compound	space group	functional	bandgap calculated with spin–orbit coupling (SOC) [eV]
O1 Pb2 Se2 Te1	Fm-3m, #225	ML-r2SCAN+rVV10	0.1
La1 N2 O1 W1	P2_1/c, #14	ML-hybrid DFT (HSE06)	0.1